A fitted model's guesses for real and hypothetical materials (not calculations).

ML-HSE06 predicts that Sc₁₀W₃O₂₄ in C2 has a high-frequency relative permittivity of 4.4.
ML-r²SCAN and r²SCAN+rVV10 predicts that In₂SnTe in I4̄2d has a high-frequency relative permittivity of 16.
ML-r2SCAN predicts that LiScRhSb in P6̄m2 has an ε_∞ (r2SCAN) of 16.
ML-r2SCAN gives Ba₃Si₂O₅Br₄ in P42₁2 an ε_∞ (r2SCAN) of 3.1.
ML-r2SCAN gives Li4SnTe4 in Pnma a high-frequency relative permittivity of 6.0.
ML-HSE06 gives Cs₂SeBr₆ in Fm3̄m a high-frequency relative permittivity of 4.2.
ML-r2SCAN predicts that In₆WO₁₂ in R3̄ has an ε_∞ (r2SCAN) of 4.8.
ML-HSE06 predicts that Ac₂AgPH₂Br₂ in P1̄ has a high-frequency relative permittivity of 5.6.
ML-r²SCAN+U and HSE06 predicts that Lu₃Cu₈O₁₆ in P4̄ has a high-frequency relative permittivity of 7.3.
ML-HSE06 predicts that CsCuSe₂ in P2₁/c has a high-frequency relative permittivity of 6.1.
ML-HSE06 predicts that Ba2Sc2O5 in Ima2 has a high-frequency relative permittivity of 3.7.
ML-r2SCAN gives YSH in I4/mmm a high-frequency relative permittivity of 6.8.
ML-r2SCAN gives DyAgOS in P4/nmm an ε_∞ (r2SCAN) of 6.3.
ML-HSE06 gives SrGaSi₅O₂N₇ in Pm a high-frequency relative permittivity of 3.6.
ML-r2SCAN gives ZnF₂ in Pa3̄ an ε_∞ (r2SCAN) of 2.6.
ML-r2SCAN gives CaGdTiNbO₇ in Imma an ε_∞ (r2SCAN) of 5.3.
ML-r2SCAN gives Na₃HfNbSi₃O₁₂ in Cc a high-frequency relative permittivity of 3.1.
ML-HSE06 gives Mn₂HgO₄ in I4₁/a a high-frequency relative permittivity of 5.9.
ML-r2SCAN predicts that P₂Mo₃O₁₄ in C2 has an ε_∞ (r2SCAN) of 3.8.
ML-r²SCAN and r²SCAN+rVV10 predicts that Ba₆SrCd₂Bi₂Sb₄ in Cmc2₁ has a high-frequency relative permittivity of 10.
ML-HSE06 predicts that double perovskite Pr₂CoTiO₆ has a high-frequency relative permittivity of 4.8.
ML-r2SCAN predicts that Pr₂Ta₃TlTeO₁₅ in Pc has a high-frequency relative permittivity of 4.7.
ML-PBEsol+U gives Nb6Si2Ru7O33 in P-1 a high-frequency relative permittivity of 11.
ML-HSE06, on the structure from r²SCAN+U gives K₂CuZrO₄ in P1̄ a high-frequency relative permittivity of 3.5.